Calculated results with some random noise added

We ran approximate HSE06 on F on O's site next to N on O's site in monoclinic HfO2 and found that its binding energy with the Fermi level at the conduction band's bottom is 0.32 eV.